Surrogate-model predictions

cubic Y2O3, Li_Y-H_i complex | ML-predicted HSE06 | binding energy (positive if they attract) (Li_Y(-2) + H_i(+1) → Li_Y–H_i(-1)): 1.27 eV
bulk 2H-MoS2, Cl in place of one S atom paired with interstitial C | surrogate HSE06 | binding energy in the neutral charge state: 0.78 eV
SiC (F-43m), interstitially diffusing S carrying total charge +1, 3C | estimated r2SCAN | activation energy for migration: 1.76 eV
α-Al2O3, F_O-Fe_i complex | surrogate HSE06 | binding energy (positive if they attract) (F_O(+1) + Fe_i(+3) → F_O–Fe_i(+4)): -1.16 eV